Surrogate-model predictions

Compound, Symmetry, System, Functional, Remark, (-1/-3) transition level above the valence band [eV]
monoclinic HfO2, P21/c, Lu on Hf's site next to Mg on Hf's site, surrogate hybrid DFT (HSE06), shallow levels aren't counted, 1.68